# Approximate values from a learned model (not simulated directly)

Within ML-hybrid DFT (HSE06), N replacing S in BaS2 (C2/c, no. 15) (remark: further charges may be stable) is found to have an acceptor ionization energy (0/-) of 1.9 eV. Within ML-r2SCAN+rVV10 with HSE06 band edges, Fm-3m ScSb(100) on R-3c LaAlO3(11-20) (remark: this method failed a lab check) is found to have a barrier height ΦBn of 1.1 eV.